Machine-learning estimates, not calculations

[ML-estimated r2SCAN+rVV10] NdCd(100) (Pm-3m)/LiGa(111) (Fd-3m): work of separation = 1.65 J/m²
[ML-estimated r2SCAN+rVV10] ScPt(110) (Pm-3m)/Fe(110) (Im-3m): work of separation = 3.57 J/m²
[ML-estimated r2SCAN+rVV10] P6/mmm LaZn5(0001) on P63/mmc SrIn2P2(0001) (remark: this method failed a lab check: work of separation): work of separation = 2 J/m²
[ML-estimated r2SCAN+rVV10] P6/mmm ZrB2(10-11) on Fm-3m InTe(111): work of separation = 1.38 J/m²
[ML-estimated r2SCAN+rVV10] P63/mmc Tm(10-10) on I41/amd Mo2N(100): work of separation = 3.37 J/m²
[ML-estimated r2SCAN+rVV10] Cu3Al(100) (Pmmn)/ZnCN2(110) (I-42d) (remark: this method failed a lab check: work of separation): work of separation = 0.77 J/m²
[ML-estimated r2SCAN+rVV10] TaN(10-11) (P-62m)/ZnGa2S4(100) (I-4) (remark: this method failed a lab check: work of separation): work of separation = 1.61 J/m²
[ML-estimated r2SCAN+rVV10] In(101) (I4/mmm)/ZrTe2(0001) (P-3m1): work of separation = 0.51 J/m²